MgPt5O8 (P21/c); ML-r2SCAN meta-GGA; cohesive energy: 4.63 eV/atom
triclinic KBa₂LuSi₂O₉ (P1̄); ML-r²SCAN+rVV10; cohesive energy: 6.00 eV/atom
Pd2SeS (P42/m); ML-r²SCAN+rVV10; cohesive energy: 4.08 eV/atom
orthorhombic Li₄CdAs₂ (lithium cadmium arsenide) (Pmn2₁); ML-r²SCAN+rVV10; cohesive energy: 2.68 eV/atom
monoclinic Ba₂RhPa₃O₁₂ (barium rhodium protactinium oxide) (C2); ML-r2SCAN meta-GGA; cohesive energy: 6.48 eV/atom
orthorhombic intermetallic Sr₃ZnGa (Cmcm); ML-r²SCAN+rVV10; cohesive energy: 2.33 eV/atom
monoclinic TlHgPCl₆ (Cm); ML-r²SCAN+rVV10; cohesive energy: 2.49 eV/atom
monoclinic intermetallic Ca₂Co₂Bi₃ (C2/m); ML-r²SCAN+rVV10; cohesive energy: 3.44 eV/atom
cubic CaMn₄Al₁₁Ge₂Pt₄ (F4̄3m); ML-r2SCAN meta-GGA; cohesive energy: 4.45 eV/atom
Nb10ZnGaCu8 (Cmme); ML-r2SCAN meta-GGA; cohesive energy: 5.02 eV/atom
tetragonal Sr₃Hf₂B₂OSe₂ (I4/mmm); ML-r²SCAN+rVV10; cohesive energy: 5.54 eV/atom
PbPtO2 (Pccm); ML-r²SCAN+rVV10; cohesive energy: 4.54 eV/atom
hexagonal Li₃Cu₆S₁₁ (lithium copper sulfide) (P6₃/mcm); ML-r²SCAN+rVV10; cohesive energy: 3.61 eV/atom
tetragonal Sr₂Cr₄SnAs₃ (strontium chromium tin arsenide) (P4̄m2); ML-r2SCAN meta-GGA; cohesive energy: 3.50 eV/atom
orthorhombic Cr₂Ga₂P₂Se₁₇ (Cmme); ML-r²SCAN+rVV10; cohesive energy: 3.26 eV/atom
tetragonal intermetallic WRh₃Mn₂ (P4/mmm); ML-r2SCAN meta-GGA; cohesive energy: 5.53 eV/atom
Ir3GaSb6 (I4/mmm); ML-r²SCAN+rVV10; cohesive energy: 4.53 eV/atom
tetragonal intermetallic Ba₉Sn₄ (I4/m); ML-r2SCAN meta-GGA; cohesive energy: 3.09 eV/atom
Ba3AuTe2 (C2/m); ML-r²SCAN+rVV10; cohesive energy: 4.17 eV/atom
orthorhombic TlV₂SbO₈ (Pnma); ML-r²SCAN+rVV10; cohesive energy: 5.22 eV/atom
Sr5Sb2O2 (Pnma); ML-r2SCAN meta-GGA; cohesive energy: 4.21 eV/atom
triclinic Hf₃Al₂CoRuW₃ (P1); ML-r2SCAN meta-GGA; cohesive energy: 6.51 eV/atom
orthorhombic Zr₂Ga₂Ge (zirconium gallium germanide) (Cmcm); ML-r²SCAN+rVV10; cohesive energy: 5.13 eV/atom
Ca5TiN4F2 (Amm2); ML-r2SCAN meta-GGA; cohesive energy: 5.04 eV/atom
rhombohedral HGaGeO₄ (R3c); ML-r2SCAN meta-GGA; cohesive energy: 4.63 eV/atom
tetragonal ZnIn(AsO₄)(SO₄) (I4̄m2); ML-r2SCAN meta-GGA; cohesive energy: 4.21 eV/atom
monoclinic Y₂C₃Sn (Pc); ML-r²SCAN+rVV10; cohesive energy: 6.36 eV/atom
orthorhombic Y₅Cu₂Te₂ (yttrium copper telluride) (Cmce); ML-r²SCAN+rVV10; cohesive energy: 4.76 eV/atom
InGaSeO6 (P321); ML-r2SCAN meta-GGA; cohesive energy: 4.19 eV/atom
monoclinic P₂O₃(SeO₄)₂ (C2/c); ML-r2SCAN meta-GGA; cohesive energy: 4.22 eV/atom
cubic Ni₃PN (Pm3̄m); ML-r2SCAN meta-GGA; cohesive energy: 4.49 eV/atom
orthorhombic Pb₄Au₅B (lead gold boride) (Cmcm); ML-r2SCAN meta-GGA; cohesive energy: 3.38 eV/atom